Y6Cu4Sb2AsSe9 [Fmm2] by ML-r2SCAN+rVV10 → volumetric mass density 6.2 g/cm³
Sc6Mn2Ni3Rh4Au [Cm] by ML-r2SCAN → R(650 nm) 56 %
RbBaAu3 [Cmcm] by ML-r2SCAN → interband contribution to ε2 at 1.5 eV 11
Ti3V3Ni2 [Pmm2] by ML-r2SCAN → net spin moment 0.00 μ_B/atom